Li2MgSnCl6 [P21] by ML-r²SCAN+rVV10 -> bulk over shear modulus 2.03
Ti6Sn3Ge5Mo2 [Imm2] by ML-r2SCAN -> bulk over shear modulus 1.77
ScNiIrSi2 [I-4m2] by ML-r2SCAN -> bulk over shear modulus 2.13
YAg4Mg [P4/mmm] by ML-r2SCAN -> bulk over shear modulus 3.22
C2H3N3O4CrZn [P-1] by ML-r²SCAN+rVV10 -> bulk over shear modulus 2.28
La4Pt3Ag [P21/m] by ML-r2SCAN -> bulk over shear modulus 4.12
Sr8La4Sb9 [I-43d] by ML-r²SCAN+rVV10 -> bulk over shear modulus 1.63
HfSnS2 [P63/mmc] by ML-r²SCAN+rVV10 -> bulk over shear modulus 2.54
RbVUO6 [P21/c] by ML-r²SCAN+U -> bulk over shear modulus 1.82
NaAlCuSiF12 [P21] by ML-r2SCAN -> bulk over shear modulus 1.67
InNi7Te3S2 [P-42c] by ML-r2SCAN -> bulk over shear modulus 2.73
NiCu2N [P4/mmm] by ML-r2SCAN -> bulk over shear modulus 3.44
La3Ni3Sn7 [Amm2] by ML-r2SCAN -> bulk over shear modulus 1.94
ZrFeAu8 [I4/mmm] by ML-r2SCAN -> bulk over shear modulus 5.17
NiMnTeS [Cm] by ML-r²SCAN+rVV10 -> bulk over shear modulus 2.37
ordered Zr0.75Ti0.25O2 [P1] by ML-r²SCAN+rVV10 -> bulk over shear modulus 2.41
AgSnNbO6 [C2/c] by ML-r2SCAN -> bulk over shear modulus 2.39
CuZn3Ga2 [P4/mmm] by ML-r2SCAN -> bulk over shear modulus 4.95
C4H6N2O6 [P-1] by ML-r2SCAN -> bulk over shear modulus 2.19
HfZrZn [P-62m] by ML-r2SCAN -> bulk over shear modulus 2.10
Cs8La2Ag [Immm] by ML-r2SCAN -> bulk over shear modulus 1.94
Hf6PtAl2 [P-6m2] by ML-r2SCAN -> bulk over shear modulus 1.81
Nb2Co3MoP2O16 [C2] by ML-r²SCAN+U -> bulk over shear modulus 2.53
TaPd6Ag [P4/mmm] by ML-r2SCAN -> bulk over shear modulus 2.83